Machine-learning estimates, not calculations

monoclinic HfO2, Na_Hf-F_i complex | ML-predicted HSE06 (remark: shallow levels aren't counted) | transition level above valence band (-2/-4): 2.45 eV
monoclinic ZrO2 [P21/c], Ga_Zr-Sn_Zr complex | ML-estimated HSE06 (remark: shallow levels aren't counted) | (+1/0) level measured from the valence band maximum: 0.59 eV
α-quartz SiO2, Y_Si-Na_i pair | surrogate HSE06 (remark: shallow levels aren't counted) | (+1/0) level measured from the valence band maximum: 1.23 eV